Compound	Space group	Case	Functional	Remark	Result
Ni₆Ge₉As₆Pd₃Pt₄	Cmmm, No. 65	-	ML-DFT-r2SCAN	-	shear modulus G 52 GPa
Ba₃Ta₄O₁₂	I4/mmm, No. 139	-	ML-DFT-HSE06	-	predicted band gap 0.00 eV
CsCl(110) on a TiNiSn(110) substrate	-	-	ML-r²SCAN+rVV10	this method failed a lab check	work of separation 0.70 J/m2
Pt₃Si/GaSb(100)	-	-	ML-r²SCAN with HSE06 band edges	this method failed a lab check	electron Schottky barrier 0.43 eV
SrCuTeF	P4/nmm, No. 129	La substituting for Sr (La_Sr)	ML-r²SCAN with HSE06 band edges	further charges may be stable	(0/-1) level relative to the valence band maximum 2.08 eV
LaAuS₂	Pc, No. 7	-	ML-DFT-HSE06	-	predicted band gap 2.33 eV
BaLaMg₂Ga₂	P3̄m1, No. 164	-	ML-DFT-r2SCAN	-	shear modulus G 24.8 GPa
Tb3ONTe2	C2/m	Tl on O's site	ML-r²SCAN with HSE06 band edges	further charges may be stable; 4f levels left out	(+1/0) level relative to the valence band maximum 1.23 eV